Machine-learning estimates, not calculations

HgIn (01-12)/Ta2Si (211) junction by estimated r2SCAN+rVV10 → interface separation energy 2.05 J/m2
Ru (10-10)/Ga (001) junction by estimated r2SCAN+rVV10 → interface separation energy 3.73 J/m2
Tc (0001)/Er (10-10) junction by estimated r2SCAN+rVV10 → interface separation energy 3.71 J/m2
TaS2 (0001)/NbGa3 (001) junction by estimated r2SCAN+rVV10 → interface separation energy 1.45 J/m2
Nb2B3 (010)/HgCdTe2 (001) [zincblende (100)] junction by estimated r2SCAN+rVV10 (remark: this method failed a lab check: work of separation) → interface separation energy 2.14 J/m2
hexagonal MoTe2 (0001)/KLaO2 (0001) junction by estimated r2SCAN+rVV10 → interface separation energy 0.27 J/m2
KErTe2 (10-14)/PbClF (001) junction by estimated r2SCAN+rVV10 → interface separation energy 0.35 J/m2
Zr (0001)/anti-CdI2-structured Ta2C (01−12) stack by estimated r2SCAN+rVV10 (remark: this method has passed no lab check, and failed one on pairs that react) → work of interfacial separation per unit area 3.98 J/m2